Machine-learning estimates, not calculations

When the F_O-Si_O pair in ferroelectric orthorhombic HfO2 is calculated with surrogate HSE06 (remark: shallow levels aren't counted), the position of the +1/-1 level above the VBM is 3.21 eV. When Mg on the Si sublattice and Ge on the Si sublattice on neighbouring sites in 3C-SiC (F-43m) is calculated with ML-estimated HSE06 (remark: shallow levels aren't counted), the E(+1/0) − E_VBM is 0.15 eV.